ML estimates for materials that may not exist

According to ML-DFT-r2SCAN, the (101̄0) surface plane of MgRh₂Ga (space group P6₃/mmc) has a surface energy per unit area of 1.51 J/m^2.
According to ML-r2SCAN+rVV10 with HSE06 band edges, monoclinic Ba₂ZnO₃(001) on top of kesterite Cu₂ZnSnS₄(001) has a valence band discontinuity ΔE_v (positive if higher in Ba₂ZnO₃) of -1.70 eV.
At the ML-r2SCAN+U level, BaFe(SbO4)2 (space group Pnma) shows a conduction-band effective mass of 3.5 m₀.
At the ML-DFT-r2SCAN level, Sr2GaS3 (space group C2/m) shows a clamped-ion dielectric permittivity ε(∞) of 4.76.